| formula | space group | functional | plasma frequency ω<sub>p</sub> [eV] |
|---|---|---|---|
| orthorhombic SrTeSe<sub>2</sub> | C222, No. 21 | ML-r²SCAN+rVV10 | 4.23 |
| orthorhombic Al<sub>6</sub>GaAg<sub>2</sub> | Immm, No. 71 | ML-r²SCAN | 6.76 |